Estimated by a model fitted to DFT

crystal	functional	remark	result
Pt(001) on diamond-type C(111)	ML-predicted r2SCAN+rVV10	this method failed its lab check	ideal work of separation (W<sub>sep</sub>) 2.27 J/m²
Pm-3m LaPb3(110) on P63/mmc TaS2(0001)	ML-predicted r2SCAN+rVV10	-	separation work 1.43 J/m²
film of Ni(100) on CaAgAs(0001)	ML-predicted r2SCAN+rVV10	this method failed a lab check: work of separation	separation work 1.44 J/m²
P42/mnm Ti2N(110) on R-3m PdCoO2(01-12)	ML-predicted r2SCAN+rVV10	-	separation work 4.22 J/m²
film of InSb(110) on SnO<sub>2</sub>(110)	ML-predicted r2SCAN+rVV10	-	separation work 1.06 J/m²
film of LiO(0001) on ilmenite-type CaSnO<sub>3</sub>(0001)	ML-predicted r2SCAN+rVV10	-	separation work 1.59 J/m²
Fm-3m HoN(100) on Fd-3m C(110)	ML-predicted r2SCAN+rVV10	-	separation work 1.82 J/m²
film of CoGa(110) on Ru(0001)	ML-predicted r2SCAN+rVV10	-	separation work 4.56 J/m²
I-4 Ni3P(110) on P6/mmm VB2(10-12)	ML-predicted r2SCAN+rVV10	-	separation work 3.75 J/m²
film of ScS(100) on NiSi(001)	ML-predicted r2SCAN+rVV10	-	separation work 1.76 J/m²
film of Cu<sub>2</sub>GeTe<sub>3</sub>(101) on CaCrO<sub>4</sub>(100)	ML-predicted r2SCAN+rVV10	this method failed a lab check: work of separation	separation work 0.58 J/m²
film of SnO<sub>2</sub>(110) on PbTe(110)	ML-predicted r2SCAN+rVV10	-	separation work 0.98 J/m²